A fitted model's guesses for possibly hypothetical materials (not simulated directly):

crystal	space group	case	theory	remark	result
AgAl5S8	F-43m	-	ML-r²SCAN	-	effective mass of a hole (m*h) 1.34 mₑ
NaB₃	P4/mbm	vanadium substitutional on sodium	an ML model of the study of a defect (r²SCAN, against HSE06's band edges)	further charges may be stable	energy of formation of the defect with the Fermi energy at the gap centre, in the growth limit that favours it 3.40 eV
C₁₁H₁₇N₅S₂	P1̄	-	ML-HSE06	-	predicted bandgap 3.78 eV
BiCoMn₂O₆	P2/c	-	ML-r²SCAN, with HSE06's ε∞	-	low-frequency dielectric constant 25.5